At the ML-r2SCAN with hybrid band edges level, the Al$_{0.6}$Sr$_{0.4}$O$_{1.3}$/Ga$_2$AsSb interface (remark: a learned potential made the glass; this method failed a lab check) shows an electron barrier of 2.45 eV. At the ML-r2SCAN with hybrid band edges level, the Zr$_{0.9}$Si$_{0.1}$O$_2$/ML WS$_2$ interface (remark: a learned potential made the glass; this method failed a lab check) shows an electron barrier of 1.46 eV. At the ML-r2SCAN with hybrid band edges level, the Hf$_{0.7}$Ga$_{0.3}$O$_{1.35}$N$_{0.34}$/GaN interface (remark: a learned potential made the glass; this method failed a lab check) shows an electron barrier of 1.29 eV. At the ML-r2SCAN with hybrid band edges level, the La$_{0.6}$Zr$_{0.4}$O$_{1.24}$N$_{0.31}$/ML MoTe$_2$ interface (remark: a learned potential made the glass; this method failed a lab check) shows an electron barrier of 2.52 eV. At the ML-r2SCAN with hybrid band edges level, amorphous Ca0.8Si0.2O1.2 on InGaAs2 (remark: a learned potential made the glass; this method failed a lab check) shows an electron barrier of 2.75 eV. At the ML-r2SCAN with hybrid band edges level, the Hf$_{0.7}$Ta$_{0.3}$O$_{2.15}$/Si interface (remark: a learned potential made the glass; this method failed a lab check) shows an electron barrier of 1.12 eV. According to ML-r2SCAN with hybrid band edges, the La$_{0.6}$B$_{0.4}$O$_{1.5}$/ML MoS$_2$ interface (remark: a learned potential made the glass; this method failed a lab check) has an electron barrier of 3.79 eV. According to ML-r2SCAN with hybrid band edges, the Al$_{0.9}$Si$_{0.1}$N$_{1.03}$/GaN interface (remark: a learned potential made the glass; this method failed a lab check) has an electron barrier of 1.13 eV. At the ML-r2SCAN with hybrid band edges level, the Y$_{0.9}$Hf$_{0.1}$O$_{1.55}$/ML WSe$_2$ interface (remark: a learned potential made the glass; this method failed a lab check) shows an electron barrier of 2.67 eV. At the ML-r2SCAN with hybrid band edges level, the Si$_{0.8}$Ga$_{0.2}$O$_{1.63}$N$_{0.18}$/GaN interface (remark: a learned potential made the glass; this method failed a lab check) shows an electron barrier of 3.01 eV. At the ML-r2SCAN with hybrid band edges level, the Hf$_{0.7}$La$_{0.3}$O$_{1.59}$N$_{0.18}$/GaN interface (remark: a learned potential made the glass; this method failed a lab check) shows an electron barrier of 1.66 eV. At the ML-r2SCAN with hybrid band edges level, the Lu$_{0.6}$Zr$_{0.4}$O$_{1.46}$N$_{0.16}$/4H-SiC interface (remark: a learned potential made the glass; this method failed a lab check) shows an electron barrier of 0.19 eV. At the ML-r2SCAN with hybrid band edges level, the Tm$_{0.9}$Ca$_{0.1}$O$_{1.45}$/SiGe interface (remark: a learned potential made the glass; this method failed a lab check; 4f levels left out) shows an electron barrier of 2.06 eV. According to ML-r2SCAN with hybrid band edges, the Hf$_{0.7}$Si$_{0.3}$O$_{1.71}$N$_{0.19}$/GaN interface (remark: a learned potential made the glass; this method failed a lab check) has an electron barrier of 2.22 eV. At the ML-r2SCAN with hybrid band edges level, amorphous Pr0.9Zn0.1O1.45 on GaN (remark: a learned potential made the glass; this method failed a lab check; 4f levels left out) shows an electron barrier of 1.32 eV. At the ML-r2SCAN with hybrid band edges level, the La$_{0.8}$Zr$_{0.2}$O$_{1.6}$/GaN interface (remark: a learned potential made the glass; this method failed a lab check) shows an electron barrier of 1.75 eV.